Estimated by a model fitted to DFT

Within ML-predicted r²SCAN+rVV10, P21/m Zn3Mo2O9(001) on I41/a SrZnF4(112) is found to have an interfacial work of separation of 1.05 J/m².
Tm (10$\bar{1}$0) on a Pt$_3$Ge (211) substrate was studied in ML-predicted r²SCAN+rVV10, where its interfacial work of separation equals 4.65 J/m².